| Compound | Symmetry | Functional | Estimated Eg [eV] |
|---|---|---|---|
| GaSnCl7 | P21 | ML-HSE06 | 3.98 |
| HfSnO4 | Cmmm, orthorhombic | ML-GW (G0W0 from r²SCAN) | 4.66 |
| CaCu2SiSe4 | I-42m, tetragonal | ML-HSE06 | 2.28 |
| HgW2Te4 | R-3m, rhombohedral | ML-HSE06 | 1.18 |